Estimates for ideal, clean interfaces

compound, functional, work of separation W_sep [J m⁻²]
Ca₄Bi₂O(001) [I4/mmm] with a cadmium fluoride (111) [Fm3̄m] overlayer, estimated r2SCAN+rVV10, 0.94
PbTi₃O₇(001) [P2₁/m] with a lanthanum vanadate (001) [P2₁/c] overlayer, estimated r2SCAN+rVV10, 1.25